Learned estimates of DFT results for materials that may not exist (not calculations)

crystal; symmetry; case; theory; remark; result
Si₂₈C₃As; I-43m; -; ML-r²SCAN; -; elastic modulus c44 74.6 GPa
ZrFe5Al; P4/mmm; -; ML-r²SCAN; -; elastic modulus c33 186 GPa
BaY₃Ag₄; P4/mmm; -; ML-r²SCAN; -; A^U 0.106
Zn₇Ga₄Al; P-3m1; -; ML-r²SCAN; -; energy of the lowest plasmon mode 13.3 eV
Co₆RuGa; P4/mmm; -; ML-r²SCAN; -; dip reflectance 56.4 %
SrLa₂O₄; Cmcm; -; ML-r²SCAN; -; sum of IR intensities 5826 km/mol
HgZn3Te4; Pmn21; Cu on Hg's site; ML-r²SCAN+rVV10, against HSE06's band edges; -; ionization energy of the deepest defect level, measured from the nearer band edge 0.325 eV
Mg8Pt2Bi; C2/m; -; ML-r²SCAN; -; Im(ε) at 633 nm 19.9
Sc₃ZnO; Cmcm; -; ML-r²SCAN; -; elastic modulus c11 189 GPa
Zr3N2; Pnma; -; ML-r²SCAN; probably metallic, and in good metals electrons carry most of the heat; minimum lattice contribution to the thermal conductivity 1.45 W/m·K
Ag₃AlCd₂O₆; Cm; -; ML-r²SCAN; -; TD derived from the average phonon frequency 555 K
BaPt2GaSi; P4/nmm; -; ML-r²SCAN; -; Im(ε) at 633 nm 13.3
Ag₄BrN₃O₈; C2/m; -; ML-r²SCAN+rVV10 shifted to the HSE06 gap; -; photovoltaic efficiency limit of a 0.5 μm film from direct optical transitions 3.0 %
La₂SeO₆; Pnnm; 300 K; ML-r²SCAN; -; κ_lat (grain size 100 nm) 2.51 W/m·K
Na₃AuF₆; P2₁/c; -; ML-r²SCAN+U; -; vibrational free energy at 1000 K -327 meV per atom
Ti₄AlCo₅; P4/mmm; -; ML-r²SCAN; -; shear wave velocity 3.86 km/s